ML estimates for real and hypothetical materials:

ML-r²SCAN run on Ti₂AgSi₂ (C2/m) finished: reflectance at a wavelength of 650 nm = 50.8 %
ML-r²SCAN run on SrNi₄C₂ (Cmmm) finished: reflectance at a wavelength of 450 nm = 46.1 %
ML-r²SCAN+rVV10 run on Co₂PdTe₅ (Cmcm) finished: visible light transmission (VLT) through a 10 nm film = 26.3 %
ML-r²SCAN shifted to the HSE06 gap run on CaInNbO₅ (C2/c) finished: ideal solar conversion efficiency of a 0.5 micron thick PV cell without phonon-assisted absorption = 0.0 %
ML-r²SCAN run on MgTa₂Ba₆ (P6/mmm) finished: spectral extent of optical hyperbolicity = 0.000 eV
ML-r²SCAN run on Y2Co2In (P4/mbm) finished: ε″ (interband, 2 eV) = 20.5
ML-r²SCAN run on CuSeO (P2₁/c) finished: stiffness coefficient c33 = 89 GPa
ML-r²SCAN+rVV10 run on Cd₃Se₂Po (Cc) finished: predicted min. direct gap = 0.51 eV
ML-r²SCAN shifted to the HSE06 gap run on BaSi(AlO₃)₂ (R-3) finished: RI at 589 nm (polarization ⊥ c) = 1.70
ML-r²SCAN+U run on AgMnCrF₆ (C2/c), calculated at 300 K finished: anharmonic phonon linewidth as a percentage of phonon frequency (weighted by heat capacity) = 5.38
ML-r²SCAN run on ordered Ba₃.₅Ca₁.₅Zn₂Ag₄ (Immm) finished: B/G ratio = 2.62
ML-r²SCAN shifted to the HSE06 gap run on CsNp(SO₄)₂ (P2₁/c) finished: photon energy hν at the 10 per micron onset of direct absorption = 6.61 eV
ML-r²SCAN run on TbZnP (P-31m) finished: largest principal plasma frequency = 2.76 eV
ML-PBEsol+U run on Ba₃CaHfS₆ (R-3c) finished: vibrational part of the static dielectric constant = 10.6
ML-r²SCAN run on K2Ga2As2O7 (P-3m1) finished: valence-band Fröhlich constant = 11.8
ML-r²SCAN run on Ho6Sn4Sb2Rh3 (Pc) finished: D(EF) = 0.330 per eV per atom